Estimates, from a fitted model

# ML-estimated hardness [GPa]; ML-estimated formation enthalpy [eV/atom]
Ba1 Bi1 = 1.1, -1.05
Pd2.972Pt0.04Au0.068Sn0.92 = 3.2, -0.50
In4SnC4 = 5.4, 0.55
Dy0.04Y0.96NiGe3 = 4.2, -0.61
GaAsS3 = 1.4, -0.51
Bi2 O2 Se3 Sn2 = 1.4, -0.82
B1 Si1 Ta1 = 21, -0.61
Co2 Pt2 Zr1 = 4.8, -0.62
GaNO2 (Fm-3m) = 5.0, -1.15
Ti0.9Nb0.1C = 31, -0.96
B1 P2 S1 = 7.2, -0.39
In12 S1 = 0.58, -0.11
Ag1 Cr1 Ni1 W1 = 3.6, 0.17
Al5 Ho3 O12 = 15, -3.67
cubic Co23B5.52P0.48 (Fm-3m, cubic) = 9, -0.16
Al6 Ca6 N16 Tb12 Te9 = 5.7, -1.62